Estimated by a model fitted to DFT

Crystal, Method, Remark, Work of separation [J/m²]
Fm-3m Pd(110) on Fm-3m RbBr(100), ML-predicted r²SCAN+rVV10, this method failed a lab check: work of separation, 0.62
C (111) [Fd-3m] on top of SrMoO4 (001) [I41/a], ML-predicted r²SCAN+rVV10, -, 2.18
I41/amd HfSiO4(110) on Fd-3m ZnFe2O4(100), ML-predicted r²SCAN+rVV10, -, 1.47
GaF3 (0001) [R-3c] on top of RbO (011) [Immm], ML-predicted r²SCAN+rVV10, -, 0.73
Ba2In2O5 (100) [Ima2] on top of InP (100) [F-43m], ML-predicted r²SCAN+rVV10, -, 3.95
Fm-3m PbSe(111) on P21/c XeF3(10-1), ML-predicted r²SCAN+rVV10, -, 1.49
Bi3Se4 (0001) [R-3m] on top of MnTe (0001) [P63/mmc], ML-predicted r²SCAN+rVV10, this method failed a lab check: work of separation, 0.41
Ti2N (110) [P42/mnm] on top of InN (0001)B [P63mc], ML-predicted r²SCAN+rVV10, this method failed a lab check: work of separation, 4.52
Hf (0001) [P63/mmc] on top of CuBS2 (101) [I-42d], ML-predicted r²SCAN+rVV10, this method failed a lab check: work of separation, 3.06
ZrIr3 (111) [Pm-3m] on top of Rh (110) [Fm-3m], ML-predicted r²SCAN+rVV10, -, 4.69
Ru (0001) [P63/mmc] on top of HoMg (110) [Pm-3m], ML-predicted r²SCAN+rVV10, -, 3.63
Cu (100) [Fm-3m] on top of Ir3Si4 (100) [Pnma], ML-predicted r²SCAN+rVV10, -, 3.09
HfW2 (111) [Fd-3m] on top of PbO (100) [Pbcm], ML-predicted r²SCAN+rVV10, this method failed a lab check: work of separation, 1.44
Sc3InN (100) [Pm-3m] on top of Lu (10-10) [P63/mmc], ML-predicted r²SCAN+rVV10, -, 2.35
InP (110) [F-43m] on top of Th3P4 (110) [I-43d], ML-predicted r²SCAN+rVV10, -, 1.3
PtCoO2 (0001) [R-3m] on top of HoRh (110) [Pm-3m], ML-predicted r²SCAN+rVV10, -, 5.22
Mg3NF3 (100) [Pm-3m] on top of AgAlSe2 (101) [I-42d], ML-predicted r²SCAN+rVV10, -, 0.53
I4/mmm TiGa3(112) on Fdd2 Ag2O3(010), ML-predicted r²SCAN+rVV10, this method failed a lab check: work of separation, 6.64
Ce (001)/Pd2Si (10−11) stack, ML-predicted r²SCAN+rVV10, "this method has passed no lab check, and failed one on pairs that react", 3.14
Pm-3m YbPd(111) on Pm-3m Pd3Sn(111), ML-predicted r²SCAN+rVV10, -, 2.65
Im-3m W(110) on P63/mmc Tm(0001), ML-predicted r²SCAN+rVV10, -, 3.71
KHoS2 (10-14) [R-3m] on top of CsAu (110) [Pm-3m], ML-predicted r²SCAN+rVV10, -, 0.53
TiRu (100) [Pm-3m] on top of SrRuO3 (010) [Pnma], ML-predicted r²SCAN+rVV10, -, 5.73
RhSi (100) [P213] on top of BaTiO3 (100) [P4mm], ML-predicted r²SCAN+rVV10, this method failed a lab check: work of separation, 1.56
Tc (0001) [P63/mmc] on top of BeS (110) [F-43m], ML-predicted r²SCAN+rVV10, this method failed a lab check: work of separation, 1.59
Ta2C (01-11) [P-3m1] on top of BaGeO3 (001) [P212121], ML-predicted r²SCAN+rVV10, this method failed a lab check: work of separation, 1.26
Pca21 Bi2MoO6(100) on C2/c CaAl4O7(100), ML-predicted r²SCAN+rVV10, -, 1.58
Nb3B2 (100) [P4/mbm] on top of Gd2Ti2O7 (100) [Fd-3m], ML-predicted r²SCAN+rVV10, this method failed a lab check: work of separation, 1.98
FeNi3 (100) [Pm-3m] on top of BaSrTi2O6 (110) [I4mm] [perovskite (100)], ML-predicted r²SCAN+rVV10, this method failed a lab check: work of separation, 2.36
Al (110) [Fm-3m] on top of Na3AgO2 (011) [Ibam], ML-predicted r²SCAN+rVV10, this method failed a lab check: work of separation, 1.31
Gd2BiO2 (001) [I4/mmm] on top of Cu3NbSe4 (100) [P-43m], ML-predicted r²SCAN+rVV10, this method failed a lab check: work of separation, 1.79
P-6m2 MoC(10-10) on I-42m Cu2CdSiTe4(001), ML-predicted r²SCAN+rVV10, this method failed a lab check: work of separation, 1.13